* Ni1 O8 Re2 (C2/m): ML-r2SCAN+U+rVV10 and HSE06 total (electronic + ionic) dielectric constant 5.11
* F1 Ga1 O1 (P63mc): ML-r2SCAN+rVV10 predicted bandgap 3.68 eV
* La4 O7 S3 Si2 (I41/amd), v_La, under the most favorable growth conditions for the defect: ML-r2SCAN with HSE06 band edges (remark: further charges may be stable) formation energy (EF = Eg/2) 0.51 eV
* monolayer MoTe2 on TaSe2: ML-r2SCAN+rVV10 with HSE06 band edges (remark: this method failed a lab check) barrier height ΦBn 1.37 eV
* Ba4 Ga1 Ir4 Sn3 Sr4 (P3m1): ML-r2SCAN+rVV10 compression modulus 25.0 GPa
* Se4 Sn1 Zr1 (Imm2), Sn and Zr on each other's sites, charge: 0: ML-r2SCAN+rVV10 ΔE for site exchange of a nearby atom pair 0.32 eV
* LiCd2InS4 (Pc): ML-HSEsol predicted bandgap 2.74 eV
* Ge1 O2 (P42/mnm), Rh_O: ML-r2SCAN with HSE06 band edges (remark: further charges may be stable) (0/-) acceptor level above the valence band 3.01 eV